# Approximate values from a learned model for known or invented materials (not calculations)

Crystal	Symmetry	Method	Predicted band gap [eV]
ScZnSi	P-6m2	ML-hybrid DFT (HSE06)	0.00
monoclinic Tl2GaPaS4	No. 10	ML-hybrid DFT (HSE06)	1.01